Estimates for ideal, clean interfaces

formula  theory  remark  work of separation [J/m²]
P21/c BaO2H2(001) on R-3m RbDyS2(0001)  ML-r²SCAN+rVV10  -  0.63
Rh(111) on Zr-ended SrZrO3(010) (orthorhombic perovskite structure)  ML-r²SCAN+rVV10  this method failed a lab check: a work of adhesion's change between two substrates  1.64